A fitted model's guesses for known or invented materials:

Calculations on monolayer h-BN on TaS2 with ML-r2SCAN+rVV10 with HSE06 band edges (remark: this method failed a lab check) yield an electron Schottky barrier of 3.99 eV.